Output of a DFT surrogate (not first-principles results).

ML-r2SCAN+rVV10 run on amorphous Si95Cr5 oxide (remark: a learned potential made the glass) finished: dens. = 2.30 g/cc
ML-r2SCAN+rVV10 run on ZrNbHfOx glass (Zr:Nb:Hf = 76:14:10) (remark: a learned potential made the glass) finished: dens. = 5.83 g/cc
ML-r2SCAN run on glassy W–Hf–Cu–B (62 at.% W, 13 at.% Hf, 8 at.% Cu and 17 at.% B) (remark: a learned potential made the glass) finished: dens. = 16.08 g/cc
ML-r2SCAN+rVV10 run on BaPbZnOx glass (Ba:Pb:Zn = 35:33:32) (remark: a learned potential made the glass) finished: dens. = 6.57 g/cc